Rough figures, taken from calculations and perturbed at random

When Al incorporated on the Zr sublattice complexed with an O vacancy (Al_Zr–V_O) in monoclinic zirconium dioxide is calculated with approximate HSE06 (remark: at or just beyond a band edge in HSE06), the transition level above valence band (-1/-2) is 5.61 eV. We ran approximate HSE06 on Ca incorporated on the Al sublattice complexed with Ge incorporated on the Al sublattice (Ca_Al–Ge_Al) in alpha-aluminum oxide (R-3c) and found that its transition level above valence band (0/-2) is 5.98 eV.